# Surrogate-model predictions for known or invented materials

We ran ML-r2SCAN+rVV10 on 1L-PtS2 on a ZrSiSe electrode and found that its energy per unit area to separate the interface into unrelaxed slabs is 0.28 J m-2.